The numbers that follow are not calculations or measurements: all are machine-learned estimates of what the specified method would give. Some random noise has been added.

The ML-predicted r2SCAN+rVV10 number for the separation energy per unit area (after relaxation, impurity kept on the side that minimizes the energy) of the In(101)/SrO(001) (rock salt type) junction incorporating boron at a coverage of 1.23 ML (remark: this method failed a lab check: a work of adhesion's change between two substrates) is 1.30 J/m2.
ML-predicted r2SCAN+rVV10 separation energy per unit area (after relaxation, impurity kept on the side that minimizes the energy) for the Rh(111)/MoN(10-11) (δ-MoN type) interface after the addition of 8.5 atoms/nm² of titanium (remark: this method has passed no lab check, and failed one on pairs that react): about 4.9 J/m2.
If ML-predicted r2SCAN meta-GGA is used for the Sn(100)/Sc-ended ScB2(0001) (aluminium diboride type) interface with 13.5 atoms of hydrogen per square nanometre (remark: not checked against measurements), the resulting work of separation after relaxation is 0.59 J/m2.
The value we adopt for the ML-predicted HSE06 hybrid DFT binding energy (positive if they attract) (between neutral defects) of the P$_{\mathrm{Ge}}$-Se$_{\mathrm{Si}}$ associate in zinc-blende Si$_{0.5}$Ge$_{0.5}$ (chemically ordered alloy) is 0.53 eV.
According to ML-predicted HSE06 hybrid DFT, the E$_{b}$ (positive if bound) for neutral pair from neutral constituents for interstitial Mo paired with interstitial H in CdTe equals 2.5 eV.
